Estimated by a model fitted to DFT

Within ML-predicted HSE06, interstitial Cd atoms with charge 0 in rutile GeO2 is found to have a rate-limiting migration barrier of 0.41 eV. Within estimated HSE06 hybrid DFT, a defect pair of vanadium at an interstitial site and a lithium dopant on an aluminum site in α-alumina (R$\bar{3}$c) is found to have an association energy (Fermi level at the valence band maximum, energy released on pairing) of 0.63 eV. Within estimated HSE06, the Ti_Hf substitutional defect and the Te_O substitutional defect on neighbouring sites in monoclinic HfO2 is found to have a binding energy of the complex formed via Te_O(+6) + Ti_Hf(0) → Te_O–Ti_Hf(+6) of 1.32 eV. Within ML-predicted HSE06, the complex formed by an interstitial vanadium atom and an interstitial Cu atom in 2H-MoS2 (P63/mmc) is found to have an Eb (positive if bound) for (Cu(i)–vanadium(i))[+3] from Cu(i)[+1] + vanadium(i)[+2] of -0.51 eV. Within surrogate HSE06, the interstitial Ru atom in charge state +2 in Si (diamond-cubic) is found to have an energy barrier for diffusion (excluding formation) of 1.44 eV. The O_Si-V_Si pair, q = +1 in SiC (F-43m) (3C) was studied in ML-HSE06, where its rate-limiting migration barrier equals 7.31 eV. A Be_i interstitial beside a W atom occupying a Ga site in wurtzite GaN (P63mc) was studied in estimated HSE06, where its binding energy (positive if they attract) (W_Ga(0) + Be_i(+2) + e⁻ → W_Ga–Be_i(+1)) equals 1.13 eV. Within ML-HSE06, vacancy-mediated tantalum diffusion in La2O3 (P-3m1) (hexagonal, on La's site, paired with a vacancy of La, charge -3) is found to have a migration energy of 2.13 eV. An extra Li atom between lattice sites paired with a single Ag atom replacing Hf at nearest-neighbour distance in Hf0.5Zr0.5O2 in hafnia's polar orthorhombic form, with Hf and Zr in alternate (001) planes was studied in ML-estimated HSE06, where its binding energy (positive if they attract) (Fermi level at the host's own trapped hole's level) equals 0.34 eV. The As_N substitutional defect next to one P atom in place of a host Al atom in wurtzite AlN was studied in ML-HSE06, where its fixed-charge binding energy for As_N(0) + P_Al(-2) → As_N–P_Al(-2) equals 1.49 eV. Interstitially diffusing Mo carrying total charge +1 in ZrO2 (monoclinic) was studied in ML-predicted r2SCAN, where its migration energy equals 2.67 eV. Within ML-estimated r2SCAN, the +3 state of interstitially diffusing As in GaP (F-43m) (zinc-blende) is found to have a migration barrier of 1.48 eV. A vacancy of O next to interstitial Li in β-Ga2O3 was studied in ML-estimated HSE06 (remark: shallow levels aren't counted), where its +3/+1 charge-state transition energy above the VBM equals 2.39 eV. Within ML-HSE06, Y_Zn–V_Zn pair with charge -1 in wurtzite ZnO is found to have an energy barrier for diffusion (excluding formation) of 1.29 eV. Substitutional Zr on the Si site adjacent to one Ca atom in place of a host Si atom in α-quartz SiO2 was studied in ML-estimated HSE06, where its charge-conserving binding energy for Ca_Si(-2) + Zr_Si(0) → Ca_Si–Zr_Si(-2) equals 0 eV. Within estimated HSE06, a complex of selenium substituting for tellurium and silicon at a zinc site in zinc-blende ZnTe is found to have a binding energy with the Fermi level at the valence band's top of 0.09 eV. The 1NN complex of Te occupying one As site with Mn at a site normally held by Ga in ZB GaAs was studied in ML-HSE06 (remark: shallow levels aren't counted), where its thermodynamic charge transition level (+1/0) from the valence band equals 0.09 eV.